Learned estimates of DFT results (not simulated directly):

## Sr8S2XeBr14 in I-4
ML-HSE06 results
electronic dielectric constant: 3.36

## Lu5TmS9 in P-1, native Lu interstitial (Lu_{i}), at the allowed chemical potentials that minimize its formation energy
ML-r2SCAN with HSE06 band edges results
remark: further charges may be stable
ΔHf (EF = E_VBM + Eg/2): -1.44 eV

## amorphous silicon barium zirconium oxide (Ba/(Si+Ba+Zr) = 0.04, Zr/(Si+Ba+Zr) = 0.03)
ML-r2SCAN results
remark: a learned potential made the glass
εs: 4.45

## Zr3Zn2CoRu2Rh (010) in Cmcm
ML-r2SCAN results
workfunction: 4.06 eV

## amorphous Mg–Ag–Te–Se (26 at.% Mg, 10 at.% Ag, 19 at.% Te and 45 at.% Se)
ML-r2SCAN+rVV10 results
remark: a learned potential made the glass
density: 4.96 g/cm³

## Ca5Pd2Sn in I4/mcm
ML-r2SCAN results
predicted energy gap: 0.00 eV

## InAs/In0.625Al0.375As0.75Sb0.25 heterojunction, (001) orientation, at the in-plane lattice constant of InP
ML-HSE06+SOC results
remark: this method failed a lab check
ΔEc (In0.625Al0.375As0.75Sb0.25 relative to InAs): 0.59 eV

## LaFe2PaO8 in I-4m2
ML-r2SCAN+U results
remark: without LO-TO splitting
highest-frequency Γ mode without LO–TO splitting: 775 cm-1

## MgAl2C2(10-11) [P-3m1]/La2O3(110) [Ia-3]
ML-r2SCAN+rVV10 with HSE06 band edges results
ΔEv (MgAl2C2 relative to La2O3): 3.20 eV

## KCuO (213) in I4/mmm
ML-r2SCAN results
E_vac − E_VBM: 2.80 eV

## ThSc2Cu in Pnma
ML-r2SCAN+rVV10 results
formation energy per atom: -0.08 eV atom⁻¹

## Ca(NH2SO3)2·4H2O in C2/c
ML-r2SCAN+rVV10 results
electron effective mass m*: 0.56 m_0

## La2Au4Al3Sb in P-4m2
ML-r2SCAN results
formation energy per atom: -0.78 eV atom⁻¹

## Be2AsBr in I-42d, Si replacing As (Si_{As})
an ML model of the study of a defect (r2SCAN+rVV10, against HSE06's band edges, with one trapped carrier's self-interaction removed) results
remark: further charges may be stable
E_f(defect) at EF = (EV + EC)/2 for the most favorable chemical potentials: 1.10 eV

## amorphous Si62Li26Al12 oxide
ML-r2SCAN+rVV10 results
remark: a learned potential made the glass
formation energy per atom (E_form): -2.92 eV atom⁻¹

## NaGaTeO5 in C2/c
ML-r2SCAN+rVV10 results
formation energy per atom: -1.68 eV atom⁻¹